iridium/gallium nitride (101̄0) interface / ML-r2SCAN with HSE06 band edges (remark: this method failed a lab check) / Ec − EF at the interface 1.48 eV
Ca2LaZn3 [Cmmm] / ML-DFT (r2SCAN) / predicted electronic band gap 0.00 eV
amorphous AlSiTiOxNy (Al:Si:Ti = 53:39:8, O:N = 72:28) / ML-DFT (r2SCAN) (remark: a learned potential made the glass) / ΔEf -2.45 eV per atom
cubic potassium chloride (110)/cubic germanium(110) heterojunction, lattice match 3 / ML-r2SCAN+rVV10 with HSE06 band edges / valence band lineup (KCl measured from Ge) -4.40 eV
TiCuSi [Pnma, #62], (012)-oriented surface / ML-DFT (r2SCAN) / electron work function 4.26 eV
tantalum(110) in contact with strontium oxide (110) (rock salt type) / ML-r2SCAN+rVV10 with HSE06 band edges / Ec − EF at the interface 0.53 eV
largely disordered NiIr/a-HfO₂ interface, with 7 O/nm² at the interface / ML-DFT (r2SCAN) (remark: a learned potential made the glass; this method failed a lab check) / effective work function of the metal on the dielectric 5.76 eV
C₄H₆N₁₀ [P2₁/c, #14] / ML-hybrid DFT (HSE06) / predicted electronic band gap 4.20 eV
Zr3TiC4 [R-3m], (01-18) surface / ML-RPBE / DFT-RPBE adsorption energy E_ads of N -0.43 eV
BaWO₄ (barium tungstate) [P2/c, #13], (010)-oriented surface / ML-r2SCAN+rVV10 / surface energy γ 0.52 J m-2
Cs2K4CdP2Te [P-1] / ML-DFT (r2SCAN) / static k value 10.6
TlTbZnTe₃ [Cmcm, #63], (010)-oriented surface, from the bulk band edges / ML-DFT (r2SCAN) (remark: 4f levels left out) / ionisation energy 4.27 eV
amorphous Zr₀.₄₈Ta₀.₂₉Si₀.₂₃O₂.₁₄₅ / ML-r2SCAN+rVV10 (remark: a learned potential made the glass) / volumetric mass density 5.48 g/cm³
MgFeRu2C [P4/mmm], (102) surface / ML-DFT (r2SCAN) / electron work function 4.36 eV
ordered CdTe₀.₂₅Se₀.₇₅ [P2₁3, #198], (100)-oriented surface / ML-r2SCAN+rVV10 / ionisation energy 5.79 eV
amorphous SiAlBOxNy (Si:Al:B = 66:29:5, O:N = 50:50) / ML-r2SCAN+rVV10 (remark: a learned potential made the glass) / elastic modulus 168 GPa
AgMg(110) in contact with lead(II) oxide (001) (litharge type) / ML-r2SCAN+rVV10 with HSE06 band edges / Ec − EF at the interface 0.71 eV
CdSe [P63/mmc] / ML-r2SCAN+rVV10 / bulk modulus B 64 GPa
Hf₄AuC₂S [P6̄m2, #187] / ML-PBEsol + SOC / bulk resistivity at room temperature 37.5 uOhm cm
IrMoO5 [P21/c], (22-1) surface / ML-r2SCAN+rVV10 / surface energy γ 1.17 J m-2
Sr₃CuGa₃ [C2/m, #12] / ML-DFT (r2SCAN) / E_f -0.38 eV per atom
KInSb₄ [P4̄m2, #115], evaluated at temperature T = 300 K / ML-r2SCAN+rVV10 / isotopically pure lattice thermal conductivity 1.28 W m⁻¹ K⁻¹
TiRuS4 [Pca21] / ML-DFT (r2SCAN) / E_f -1.01 eV per atom
TaNb2In2B4Mo [Pmmn] / ML-r2SCAN+rVV10 / plasma frequency 3.67 eV
Ge₂Si₅As₅ [P2/m, #10], lithium-for-germanium substitution (LiGe), under the most favorable growth conditions for the defect / ML-r2SCAN+rVV10 with HSE06 band edges (remark: further charges may be stable) / formation energy with the Fermi level at midgap 1.44 eV
Sn₈Bi₄O₂₇ [P1, #1] / ML-DFT (r2SCAN) / ε_elec from r2SCAN 5.23
Fm-3m BaTe(100) on P63mc BeO(10-10) / ML-r2SCAN+rVV10 with HSE06 band edges / valence band lineup (BaTe measured from BeO) 3.58 eV
Ba0.5Sr0.5ZrO3/KNbO3 on LaScO3(001) / an ML model of a dielectric-dependent hybrid + SOC (remark: this method failed a lab check) / conduction band lineup (KNbO₃ measured from Ba₀.₅Sr₀.₅ZrO₃) -2.19 eV
infinite-layer CaCuO₂ / ML-PBEsol+U (remark: without LO-TO splitting) / highest phonon wavenumber at q = 0 (without LO–TO splitting) 556 cm-1
MgTiPtCu [F4̄3m, #216] / ML-DFT (r2SCAN) / E_f -0.55 eV per atom
Sc₂PdB₃ [R3̄, #148], (32̄1̄2)-oriented surface / ML-DFT (r2SCAN) / surface energy γ 1.94 J m-2
ordered W₃Sn₀.₅Ge₀.₅ [Cm, #8], (100)-oriented surface / ML-DFT (r2SCAN) / surface energy γ 1.91 J m-2